Machine-learning estimates, not calculations

ruthenium dioxide (100) on a Cu2CdGeTe4(103) substrate by surrogate r2SCAN+rVV10 (remark: this method failed a lab check: work of separation) → work of separation (WoS) 0.8 J m-2
NbGa3(001) on a zinc fluoride (100) substrate by surrogate r2SCAN+rVV10 (remark: this method failed a lab check: work of separation) → work of separation (WoS) 0.9 J m-2
iron(110)/beryllium oxide (10−10) by surrogate r2SCAN+rVV10 (remark: this method failed a lab check: a work of adhesion's change between two substrates) → interfacial cleavage energy 1.5 J m-2
Hf5Si3(0001) on a gallium arsenide (111)A substrate by surrogate r2SCAN+rVV10 (remark: this method failed a lab check: work of separation) → work of separation (WoS) 3 J m-2
P4/nmm CuMnAs(001) on Pm-3m ScPt3(100) by surrogate r2SCAN+rVV10 → work of separation (WoS) 3.8 J m-2